Estimates from a network trained on simulations for known or invented materials.

We ran ML-r2SCAN+rVV10 on triclinic C₁₄H₉F₃Sb₃ (space group P1̄, #2) and found that its effective hole mass for density of states calculations is 3.31 mₑ.

When orthorhombic Al₃Te₂ (space group Fdd2, #43) is calculated with ML-r2SCAN+rVV10, the resistivity–mean free path product along the best axis is 27.1 ×10⁻¹⁶ Ω m².

When cubic Sc₂SiO (space group Fm3̄m, #225) is calculated with ML-r2SCAN, the average elastic wave velocity vm is 4.48 km/s.

We ran ML-r2SCAN on trigonal V₁₅CrNi₃₁Bi₉ (space group P3̄m1, #164) and found that its imaginary part of the dielectric constant due to interband transitions at 0.75 eV is 47.9.

When tetragonal SrBr₂(001) covered by tetragonal Pd₄Se(001) is calculated with ML-r2SCAN+rVV10, the shortest distance across the interface is 2.53 Å.

When tetragonal AlInP₂(100) [zincblende (110)] covered by hexagonal VB₂(101̄2) is calculated with ML-r2SCAN+rVV10, the interface dipole Δ is -1.00 eV.

When rhombohedral SrMgSbCl (space group R3̄m, #166) is calculated with ML-r2SCAN+rVV10, the crystal binding energy relative to isolated atoms is 3.61 eV per atom.

When monoclinic Ge₂Mo₃As₃Se₇ (space group P2₁/c, #14) (at 300 kelvin) is calculated with ML-r2SCAN, the percentage contribution of four-phonon processes to the scattering of heat-carrying phonons is 4.08.